Zn0.3125Mg0.6875Se0.3125Te0.6875/CdSTe (Te content 68.75%), (001) orientation, at the in-plane lattice constant of CdS0.3125Te0.6875 by ML-HSE06+SOC (remark: this method failed a lab check) -> valence band step from CdS0.3125Te0.6875 to Zn0.3125Mg0.6875Se0.3125Te0.6875 -0.31 eV
AlAsP (P content 31.25%)/MgS, (001) orientation, at the in-plane lattice constant of In0.25Al0.75P by ML-HSE06+SOC (remark: this method failed a lab check) -> valence band step from MgS to AlAs0.6875P0.3125 2.11 eV
Al0.4375Ga0.5625As0.4375P0.5625/AlAsP (P content 68.75%), (001) orientation, at the in-plane lattice constant of GaAs by ML-HSE06+SOC (remark: this method failed a lab check) -> valence band step from AlAs0.3125P0.6875 to Al0.4375Ga0.5625As0.4375P0.5625 0.37 eV
InAlAs (In content 43.75%)/AlAs, (001) orientation, at the in-plane lattice constant of GaAs0.25Sb0.75 by ML-HSE06+SOC (remark: this method failed a lab check) -> valence band step from AlAs to In0.4375Al0.5625As 0.08 eV
In0.5625Al0.1875Ga0.25As0.625P0.375/In0.5Al0.5As0.25P0.75, (001) orientation, at the in-plane lattice constant of InP by ML-HSE06+SOC (remark: this method failed a lab check) -> valence band step from In0.5Al0.5As0.25P0.75 to In0.5625Al0.1875Ga0.25As0.625P0.375 0.24 eV
SiGe (Ge content 53.125%)/Ge, (001) orientation, at the in-plane lattice constant of GaP by ML-HSE06+SOC (remark: this method failed a lab check) -> valence band step from Ge to Si0.46875Ge0.53125 -0.51 eV
AlAs/In0.625Al0.3125Ga0.0625P, (001) orientation, at the in-plane lattice constant of Al0.75Ga0.25P by ML-HSE06+SOC (remark: this method failed a lab check) -> valence band step from In0.625Al0.3125Ga0.0625P to AlAs 0.05 eV
In0.1875Al0.125Ga0.6875As0.875Sb0.125/HgZnSe (Hg content 37.5%), (001) orientation, at the in-plane lattice constant of In0.75Ga0.25As by ML-HSE06+SOC (remark: this method failed a lab check) -> valence band step from Hg0.375Zn0.625Se to In0.1875Al0.125Ga0.6875As0.875Sb0.125 0.62 eV
In0.9375Ga0.0625As0.5625Sb0.4375/InP0.4375Sb0.5625 on InAs0.0625Sb0.9375(001) by ML-HSE06+SOC (remark: this method failed a lab check) -> valence band step from InP0.4375Sb0.5625 to In0.9375Ga0.0625As0.5625Sb0.4375 0.04 eV
GaAsSb (Sb content 18.75%)/AlGaAs (Al content 56.25%), (001) orientation, at the in-plane lattice constant of GaAs by ML-HSE06+SOC (remark: this method failed a lab check) -> valence band step from Al0.5625Ga0.4375As to GaAs0.8125Sb0.1875 0.64 eV
InAs/InGaSb (In content 68.75%), (001) orientation, at the in-plane lattice constant of In0.75Al0.25Sb by ML-HSE06+SOC (remark: this method failed a lab check) -> valence band step from In0.6875Ga0.3125Sb to InAs -0.28 eV
Zn0.125Cd0.875S0.875Te0.125/InAsP (P content 12.5%), (001) orientation, at the in-plane lattice constant of In0.125Al0.875Sb by ML-HSE06+SOC (remark: this method failed a lab check) -> valence band step from InAs0.875P0.125 to Zn0.125Cd0.875S0.875Te0.125 -0.71 eV
HgZnS (Hg content 50%)/Al0.3125Ga0.6875P0.625Sb0.375, (001) orientation, at the in-plane lattice constant of GaAs by ML-HSE06+SOC (remark: this method failed a lab check) -> valence band step from Al0.3125Ga0.6875P0.625Sb0.375 to Hg0.5Zn0.5S -1.19 eV
In0.0625Al0.5Ga0.4375N/GaN on ZnO(0001) by ML-HSE06+SOC (remark: this method failed a lab check) -> valence band step from GaN to In0.0625Al0.5Ga0.4375N -0.27 eV
GaAs/AlP0.875Sb0.125 on Al0.875Ga0.125As(110) by ML-HSE06+SOC (remark: this method failed a lab check) -> valence band step from AlP0.875Sb0.125 to GaAs 0.54 eV
In0.125Ga0.875As/In0.3125Al0.6875As0.625P0.375 on In0.125Ga0.875As(001) by ML-HSE06+SOC (remark: this method failed a lab check) -> valence band step from In0.3125Al0.6875As0.625P0.375 to In0.125Ga0.875As 0.51 eV